| formula | space group | system | method | remark | result |
|---|---|---|---|---|---|
| Mg<sub>2</sub>BSbS<sub>5</sub> | Pnma, No. 62 | - | ML-r2SCAN+rVV10 and r2SCAN | - | highest infrared intensity among the vibrational modes 809 km/mol |
| RbPtAsS4 | I4/mcm | - | ML-r2SCAN with spin–orbit coupling | - | electronic band gap at the r2SCAN+SOC level 1.67 eV |
| CuHf<sub>2</sub>O<sub>5</sub> | P2<sub>1</sub>2<sub>1</sub>2<sub>1</sub>, No. 19 | H interstitial (H<sub>i</sub>), in the growth limit that most favours this defect | ML-r2SCAN with HSE06 band edges | further charges may be stable | ΔE<sub>f</sub>(q = +1) with the Fermi energy at the VBM -1.31 eV |
| Ba<sub>3</sub>La<sub>8</sub>SnSe<sub>4</sub>O<sub>20</sub> | P4/mbm, No. 127 | - | ML-r2SCAN shifted to the HSE06 gap | - | Abbe value 23.3 |
| Al5Cu4Ni2Ag10Pd15 | P3m1 | - | ML-r2SCAN | - | ε<sub>2</sub>^inter(2 eV) 13.9 |
| LuFe<sub>4</sub>Sn<sub>2</sub> | Cmmm, No. 65 | - | ML-r2SCAN | - | electronic density of states at the Fermi level N(E<sub>F</sub>) 0.495 per eV per atom |
| Hf5Ti | C2/m | - | ML-r2SCAN | - | estimated fundamental gap including spin–orbit effects 0.00 eV |
| CuBeGaSe<sub>3</sub> | Cm, No. 8 | - | ML-r2SCAN | - | highest longitudinal piezoelectric constant e 0.17 C m⁻² |